ML estimates for materials that may not exist (not calculations)

| compound | symmetry | theory | remark | result |
|---|---|---|---|---|
| WAs2O7 | P21/c | ML-r2SCAN meta-GGA | - | compression modulus 27.9 GPa |
| 1L h-BN on an antimony(0001) electrode | - | ML-r2SCAN+rVV10 | - | work of separation without relaxation 0.23 J/m² |
| hexagonal La3Mg3Zn2Au | P-62m, No. 189 | ML-r2SCAN meta-GGA | - | compression modulus 50.8 GPa |
| amorphous As61Ga4Se22S13 | - | ML-r2SCAN+D3 | a learned potential made the glass | predicted band gap E_g excluding band-tail states 1.47 eV |